Formula	Space group	Functional	Total (electronic + ionic) dielectric constant
YAgTe2	Pnnm	ML-r2SCAN+rVV10	18
TlBa2(OH)7	No. 15	ML-r2SCAN meta-GGA	11
Sr18Ni13O42	No. 1	ML-r2SCAN+U and HSE06	16
Bi2Sc4S9	No. 1	ML-r2SCANh	27
brownmillerite Sr2MnAlO5	-	ML-r2SCAN+U, with HSE06's ε∞	13
IrGeTe	No. 14	ML-HSEsol	22
GaTaO4	C2/m	ML-r2SCAN0	13
K2RbTaO4	No. 148	ML-PBE0	6.3
Ca2TiO4	No. 62	ML-r2SCAN+U	8
NaLiBi2F8	No. 4	ML-r2SCAN0	14
In2MoO6	No. 136	ML-HSE06 hybrid DFT	39
BaErFe4O7	No. 5	ML-r2SCAN+U and HSE06	18
Ca2NbSbF12	Cm	ML-r2SCAN meta-GGA	9
CoSnNbO6	No. 4	ML-r2SCAN+U and HSE06	24
YZrTaN4	No. 62	ML-r2SCAN meta-GGA	45
TaRuClO6	P-1	ML-HSE06 hybrid DFT	23